Provenance: each value below was estimated by a machine-learned model emulating the named method, and none was calculated or measured. Some random noise has been added.

For reference, the estimated r2SCAN segregation energy (energy change on moving the dopant from inside the semiconductor to its most stable interface site) for the Al_i defect at the buried interface of NiAl (CsCl type)-covered Ge(110) (remark: an idealized interface) is -2.1 eV.
In this work, the interfacial dopant segregation energy for a single B atom replacing Ge at the plane of contact between Ca5Si3 (relaxed from COD 1525743) and Ge(111) (remark: an idealized interface) at the estimated r2SCAN level is 0.3 eV.
For a substitutional Ga atom at the plane of contact between amorphous Zn0.7Zr0.3O1.3 and Si(001) (remark: an idealized interface; a learned potential made the glass), the estimated r2SCAN dopant segregation energy (best interface site relative to the semiconductor interior, negative if the interface is preferred) is 0.1 eV.
With exchange and correlation described by estimated r2SCAN, the segregation energy (minimum dopant energy over interface sites minus its energy within the semiconductor) for Se on a host lattice site at the LaGe/SiGe(001) interface (remark: an idealized interface) is -1.7 eV.
In the estimated r2SCAN description of the Ga-on-Ge substitution located at the Ge(001)/amorphous Sc0.9Si0.1O1.55 boundary (remark: an idealized interface; a learned potential made the glass), the interfacial segregation energy (energy at the preferred interface site, taking the semiconductor interior as zero) is -0.45 eV.
Evaluating the energy of segregation (dopant at the optimal interface site minus dopant in the semiconductor) for one Si atom in place of a host Ge atom at the LaSi (FeB type)/Ge(001) interface (remark: an idealized interface) with estimated r2SCAN gives -0.2 eV.
Our estimated r2SCAN estimate of the solute segregation energy (energy with the dopant at its preferred interface site less that with it in the semiconductor) for the Cr interstitial located at the SiGe(001)/GdSi boundary (remark: an idealized interface) is -3.8 eV.
Modelling the Na interstitial at the buried interface of V5Si3-covered SiGe(001) (remark: an idealized interface) with estimated r2SCAN, one finds that the best-site segregation energy (interface minus semiconductor interior) is -1.7 eV.
Going by estimated r2SCAN, the interface segregation energy (lowest-energy interface site minus semiconductor bulk site) for Cl at an interstitial site at the junction of Zn and SiGe(001) (remark: an idealized interface) should be -3.45 eV.
The segregation energy per dopant atom obtained with estimated r2SCAN for Be on the Si sublattice at the interface between RhSi and Si(110) (remark: an idealized interface) is -2.04 eV.
The estimated r2SCAN prediction for the bulk-to-interface segregation energy of the Ag interstitial at the interface of Zr3Si2 on Ge(110) (remark: an idealized interface) is -1.5 eV.
The best-site segregation energy that estimated r2SCAN assigns to one F atom in an interstitial position at the junction of amorphous Si0.9Ge0.1O2 and Si(001) (remark: an idealized interface; a learned potential made the glass) is -3.5 eV.
